{"formula": "Tl2U3O8(BrO3)4", "sg": "P-1", "xc": "ML-r2SCAN", "average electron effective mass [m_0]": 41}
{"formula": "hexagonal Ti3SeS3", "sg": "#176", "case": "(11-20) surface", "xc": "ML-r2SCAN+rVV10", "work function [eV]": 4.56}
{"formula": "La3Bi5O8I4Br4", "sg": "Cmm2", "case": "Sn on Bi's site", "xc": "an ML model of the study of a defect (r2SCAN+rVV10, against HSE06's band edges, with one trapped carrier's self-interaction removed)", "remark": "further charges may be stable", "E_form (mid-gap Fermi level, growth conditions favoring the defect) [eV]": 1.22}
{"formula": "triclinic C6H8N2O2S", "sg": "#2", "case": "vacancy on the O sublattice (VO)", "xc": "ML-DD-RSH-CAM", "remark": "further charges may be stable", "trap level Et − Ev (+/0) [eV]": 1.02}
{"formula": "ZnCdSe (Zn fraction 0.3125)–InAlAs (In fraction 0.5) heterointerface, pseudomorphic on GaAs(001)", "xc": "ML-HSE06 with spin–orbit coupling", "remark": "this method failed a lab check", "VBO (Zn0.3125Cd0.6875Se − In0.5Al0.5As) [eV]": -0.60}
{"formula": "tetragonal LuCuThS4", "sg": "#91", "case": "substitutional Li impurity at the Cu site (LiCu), under the most favorable growth conditions for the defect", "xc": "ML-r2SCAN with HSE06 band edges", "remark": "further charges may be stable", "formation energy with the Fermi level at midgap [eV]": 0.15}
{"formula": "CdSe–InGaSb (In fraction 0.0625) heterointerface, pseudomorphic on AlSb(110)", "xc": "ML-HSE06 with spin–orbit coupling", "remark": "this method failed a lab check", "CBO (In0.0625Ga0.9375Sb − CdSe) [eV]": 0.54}
{"formula": "monoclinic Cu2ZnSiTe3S", "sg": "#8", "case": "(010) surface", "xc": "ML-RPBE", "*CO adsorption energy ΔE from RPBE [eV]": -0.54}